Machine-learning estimates, not calculations

formula, space group, system, theory, migration barrier [eV]
4H-carborundum, -, "V_Si-mediated Zr_Si diffusion, q = -1", ML-HSE06, 4.02
zinc monoselenide (ZnSe), -, "iodine hopping between interstitial positions, q = -1", ML-HSE06, 0.86
gallium mononitride (GaN), -, "ruthenium hopping between interstitial positions, q = +1", surrogate HSE06, 1.44
ordered zinc-blende InGaAs2, -, "silver hopping between interstitial positions, q = +2", ML-predicted HSE06, 0.58
diamond-cubic carbon, -, "strontium hopping between interstitial positions, q = +2", ML-predicted r2SCAN, 2.79
magnesium monoxide (MgO), -, "yttrium hopping between interstitial positions, q = +1", ML-predicted r2SCAN, 1.48
zinc-blende ZnS, -, "V_S-mediated Br_S diffusion, q = +1", estimated r2SCAN, 2.55
GeO2, P3121, "Sb migration by the interstitial mechanism, α-quartz, charge +1", ML-r2SCAN, 0.82
θ-aluminium oxide, -, "silver hopping between interstitial positions, q = 0", ML-r2SCAN, 0.17
CaF2, Fm-3m, "Cl migration by the vacancy mechanism, fluorite-type, on F's site, paired with a vacancy of F, charge +1", surrogate r2SCAN, 1.79
bixbyite yttrium(III) oxide, -, "V_Y-mediated W_Y diffusion, q = -2", surrogate r2SCAN, 3.15
wurtzite beryllium monoxide, -, "gallium hopping between interstitial positions, q = +1", surrogate HSE06, 0.87
Si, Fd-3m, "Br migration by the interstitial mechanism, diamond-cubic, charge +3", ML-r2SCAN, 1.93
anatase titanium(IV) oxide, -, "V_Ti-mediated Zn_Ti diffusion, q = -6", ML-estimated HSE06, 2.1
gallium monophosphide (GaP), -, "germanium hopping between interstitial positions, q = +2", ML-estimated r2SCAN, 1.34
polar orthorhombic hafnium dioxide, -, "V_O-mediated Te_O diffusion, q = 0", ML-r2SCAN, 3.03
WSe2, P63/mmc, "Ni migration by the interstitial mechanism, bulk 2H, charge +2", estimated r2SCAN, 1.11
ZnO, P63mc, "vanadium migration by the interstitial mechanism, wurtzite, charge 0", ML-estimated r2SCAN, 0.99
tetragonal zirconium oxide, -, "V_O-mediated S_O diffusion, q = +2", ML-estimated HSE06, 1.55